Note: every value here is a machine-learned estimate of the named method's result; none was calculated or measured. Some random noise has been added.

With ML-r2SCAN meta-GGA, the segregation energy for the F interstitial located at the SiGe(110)/GdSi boundary (remark: an idealized interface) is -3.49 eV.
Evaluating the trap binding energy (last interstitial only, all species neutral, positive if trapped) for Ag at an interstitial site attached to the vacancy-dopant cluster Bi3V in Si with ML-HSE06 hybrid DFT gives 2.2 eV.
The vacancy-dopant cluster binding energy (amount by which the neutral cluster lies below all its isolated neutral parts) for a dopant-vacancy complex of composition TeSi3V in Ge, according to ML-HSE06 hybrid DFT, is 3.2 eV.
ML-r2SCAN+rVV10 relaxed interfacial work of separation for LiTaO₃(101̄0) covered first with B impurities at 1.2e15 cm⁻² and then with V(110) (remark: this method failed a lab check: a work of adhesion's change between two substrates): about 1.4 J/m².
Note that the ML-r2SCAN meta-GGA interfacial work of separation (both surfaces relaxed, impurity retained by the one that binds it more strongly) for Sr(001) on Zr-terminated ZrB₂(0001) with 11.5 B atoms per square nanometre where the two meet (remark: not checked against measurements) is 2.5 J/m².
For reference, the ML-HSE06 hybrid DFT E$_b$ (positive means attraction) for neutral pair from neutral constituents for interstitial Na next to interstitial Zr in zinc-blende SiGe (F-43m, an ordered alloy) is 1.1 eV.
For a system consisting of the Ta_Si–Fe_i center in zircon-type HfSiO4, the ML-HSE06 hybrid DFT binding energy (positive if they attract) (between neutral defects) is 0.8 eV.
The short answer is that the ML-r2SCAN meta-GGA bulk-to-interface transfer energy (dopant energy at the best interface site minus that in the semiconductor) for a single Ti interstitial at the interface that Si(001) forms with Cr (remark: an idealized interface) is -2.49 eV.
The ML-r2SCAN meta-GGA value of the relaxed work of separation for TiN(001) on Ta₃N₅(110) with 6.2 atoms/nm² of O trapped beneath the film (remark: not checked against measurements) is 1.0 J/m².
Applied to the Co(0001)/tetragonal zirconia-type ZrO₂(101) stack with 4.4e14 N atoms per square centimetre between the layers (remark: not checked against measurements), ML-r2SCAN meta-GGA gives the relaxed separation energy per unit area as about 1.1 J/m².
In ML-HSE06 hybrid DFT, the binding energy (positive if they attract) (between neutral defects) associated with a pair made of a B interstitial defect and a C interstitial defect in θ-Al2O3 is 5.4 eV.
The ML-HSE06 hybrid DFT result for the pairing energy (neutral defects, positive = bound) of a vacancy of F next to P on F's site in CaF2 (Fm-3m) is 3.2 eV.
